The following values are all machine-learning estimates of the named functional's results, rather than calculations or measurements. Some random noise has been added.

Turning to a pair made of the Hf interstitial and the vanadium interstitial in GaP, the surrogate DFT-HSE06 binding energy (positive if they attract) (between neutral defects) amounts to 1.1 eV.
The surrogate DFT-HSE06 number for the binding energy (positive if they attract) (between neutral defects) of a defect pair of a substitutional bromine impurity at the nitrogen site and a substitutional silver impurity at the silicon site in β-silicon nitride (P6$_3$/m) is about 7.21 eV.
Note that the surrogate DFT-HSE06 Eb (energy cost of separating the pair) for neutral defects for an O interstitial complexed with a Zr interstitial defect in tetragonal SnO is 0.8 eV.
When Sb on N's site next to Te on N's site in wurtzite AlN (P63mc) is treated with surrogate DFT-HSE06, the binding energy (positive if they attract) (between neutral defects) is about 0.9 eV.
The pair binding energy that surrogate DFT-HSE06 assigns to a single zirconium adatom adjacent to a single arsenic atom replacing Se in ML MoSe<sub>2</sub> (remark: all defects neutral) is 1.5 eV.
Q: What is the surrogate DFT-HSE06 neutral complex binding energy for bismuth substituting for S in the first coordination shell of carbon substituting for S in ML WS<sub>2</sub>? A: about 1.0 eV.
If surrogate DFT-HSE06 is used for a Cu–Si defect pair (Cu_i–Si_O) in theta-aluminum oxide, the resulting association energy for neutral defects (energy released on pairing) is 3.0 eV.
The surrogate DFT-HSE06 result for the binding energy (positive if they attract) (between neutral defects) of a nearest-neighbor Fe_Sn–Mn_i pair in rutile SnO2 is 3.8 eV.
With exchange and correlation described by surrogate DFT-HSE06, the binding energy of the complex for neutral pair from neutral constituents (positive means attraction) for a Mn dopant on a W site paired with the Mn interstitial (Mn_W–Mn_i) in 2H-WS2 (#194) is about 2.3 eV.
For a N–Se defect pair (N_O–Se_O) in B4 zinc(II) oxide, surrogate DFT-HSE06 gives the binding energy (positive if they attract) (between neutral defects) as 0.08 eV.
Density functional theory with surrogate DFT-HSE06 puts the E$_{bind}$ (positive = bound) for neutral defects for As$_\text{O}$-Sn$_\text{La}$ in hexagonal La$_{2}$O$_{3}$ (P$\bar{3}$m1) at 3.9 eV.
If you need the complex binding energy for neutral pair from neutral constituents (energy released on pairing) for interstitial Mo paired with Sb-site Si in zincblende GaSb (F4̄3m), surrogate DFT-HSE06 gives 0.94 eV.
